Rough figures, taken from calculations and perturbed at random.

In the approximate DFT-r2SCAN description of Ti diffusing interstitially in OSn (P4/nmm, #129, tetragonal, q = +2) (remark: r2SCAN's barrier changed by +0.40 eV from the smaller supercell to the larger, so it may not be converged in the cell's size), the ΔEm for migration in the (0 0 1) plane is 2.51 eV.
Question: For the InP/In0.75Ga0.25As0.9375P0.0625 interface grown on InP(001), what is the barrier height for electrons going from InP to In0.75Ga0.25As0.9375P0.0625 in approximate HSE06 with spin–orbit coupling? Answer: about -0.51 eV.
In approximate DFT-r2SCAN, the upper-bound estimate of the three-dimensional migration energy barrier associated with Pt diffusing interstitially in OZn (P63mc, #186, wurtzite, q = +1, unpaired electrons: 1) is 0.81 eV.
For the sodium interstitial defect at the interface formed by Si0.75Ge0.25 on the (110) face of silicon (incorporated dose: 0.6x10^14 at/cm2) (remark: the alloy is an ordered stand-in), we find the approximate DFT-r2SCAN E_seg (relative to bulk Si0.75Ge0.25) to be about 0.00 eV.
At the approximate DFT-HSE06 level, the metastable E_CBM - E(1+/0) for the (V_Zn–Cl_Se) defect complex in sphalerite SeZn (remark: the host may rearrange around Cl_Se–v_Zn(+1)) is 2.27 eV.
For reference, the approximate DFT-r2SCAN migration barrier in all three dimensions for V_Au-mediated Nb_Au diffusion in Au (Fm-3m, #225, fcc) is 1.31 eV.
Within approximate r²SCAN+rVV10 with HSE06 band edges, the Ec − EF at the interface for a TiAl(101)/CaO(110) stack comes to 1.64 eV.
We consider tungsten containing dissolved indium at 750 kelvin, for which the approximate DFT-r2SCAN lowest site segregation energy ΔE_seg is about -1.73 eV.
System: the (V_Ga–C_N) defect complex in wurtzite GaN (P63mc, #186) (remark: C_N–v_Ga(0) can rearrange into a lower defect; C_N–v_Ga can rearrange into a lower defect); functional: approximate DFT-HSE06; Eb (neutral defects, isolated defects minus complex): 3.19 eV.
The predicted barrier height for electrons going from Al0.25Ga0.75N to In0.125Al0.875N for the Al0.25Ga0.75N/In0.125Al0.875N interface grown on ZnO(0001), using approximate HSE06 with spin–orbit coupling, is 0.24 eV.
For reference, the approximate DFT-HSE06 site-energy difference ΔE (In0.25Ga0.75As interior − GaAs interior) for a substitutional Mn impurity (Ga or In site) at the In0.25Ga0.75As/GaAs(001) interface (incorporated dose: 1.56x10^14 at/cm2) is about -0.26 eV.
Evaluating the metastable E(2+/1+) - E_VBM for the (S_O–S_O) defect complex in monoclinic Ga2O3 with approximate DFT-HSE06 gives about 2.34 eV.
With exchange and correlation described by approximate DFT-HSE06, the E(1+/1-) - E_VBM for the (F_i–F_i) defect complex in alpha-GaN (remark: the host may rearrange around F_i–F_i(+1)) is 1.51 eV.
Note that the approximate DFT-HSE06 Eb (neutral defects, isolated defects minus complex) for the (Ge_Si–C_Si) defect complex in alpha-quartz O2Si is 0.12 eV.
As for Co diffusing interstitially in O3Sc2 (Ia-3, #206, bixbyite, q = +3) (remark: r2SCAN's barrier changed by -0.30 eV from the smaller supercell to the larger, so it may not be converged in the cell's size; At the highest saddle the closed shell isn't the lowest electronic state; If the spin changes on the way, to 2 unpaired electrons, the barrier in r2SCAN in the smaller cell could be as low as 2.16 eV; If the spin changes on the way, to 4 unpaired electrons, the barrier in r2SCAN could be as low as 2.07 eV; If the spin changes on the way, to 4 unpaired electrons, the barrier in HSE06 could be as low as 1.94 eV), the migration barrier in all three dimensions with approximate DFT-HSE06 comes out at 2.8 eV.
